These calculated values have been blurred a little, so none is exact

Crystal & Case & Theory & Transition level above valence band (+3/+2) [eV] \\
\hline
baddeleyite-type HfO2 & one N atom in place of a host O atom as a nearest neighbour of the Al-on-Hf substitution & approximate HSE06 & 1.2 \\